{"formula": "beryllium chromate gate dielectric on ML tungsten disulfide", "xc": "ML-r2SCAN with hybrid band edges", "remark": "a learned potential made the glass; this method failed a lab check", "electron tunneling barrier [eV]": 0.28}
{"formula": "YB₃C₃", "sg": "R3̄c", "case": "(0001) face", "xc": "ML-r2SCAN", "surface energy [J m⁻²]": 1.73}
{"formula": "interface between ScGa and AlGaN₂(0001)", "xc": "ML-r2SCAN", "interfacial energy [J m⁻²]": -0.14}
{"formula": "Ca2ZrSnN4", "sg": "P2/c", "xc": "ML-r2SCAN", "G-modulus [GPa]": 115}
{"formula": "Ti3Al2O9", "sg": "R-3m", "case": "(10-11) surface", "xc": "ML-r2SCAN+U+rVV10", "valence band maximum below the vacuum level [eV]": 7.55}
{"formula": "rhombohedral magnesium titanate (0001) with a β-Mg₂V₂O₇(001) overlayer", "xc": "ML-r2SCAN+rVV10 with HSE06 band edges", "barrier height for holes going from Mg₂V₂O₇ to MgTiO₃ [eV]": -0.44}
{"formula": "Cs₄Zn₃As₂Te₂", "sg": "Pccm", "xc": "ML-HSE06+D3", "ΔHf [eV/atom]": -0.76}
{"formula": "β-silicon triboride", "case": "Fe_Si defect", "xc": "ML-HSE06", "remark": "further charges may be stable", "charge-state transition level (0/-) referenced to the VBM [eV]": 1.18}
{"formula": "non-crystalline 49.6Y₂O₃-31.5ZrO₂-7.9Lu₂O₃-11TiO₂ (mol%)", "xc": "ML-r2SCAN", "remark": "a learned potential made the glass", "static relative permittivity": 19.8}
{"formula": "Mg3Cd2Te5", "sg": "I-4m2", "case": "(105) surface, from the bulk band edges", "xc": "ML-HSE06", "valence band maximum below the vacuum level [eV]": 6.04}
{"formula": "Cu₂B₂O₃I₂", "sg": "C2", "xc": "ML-r2SCAN+rVV10", "ΔHf [eV/atom]": -1.45}
{"formula": "Nb₃La", "sg": "Fm3̄m", "case": "(100) face", "xc": "ML-r2SCAN", "work function φ [eV]": 2.80}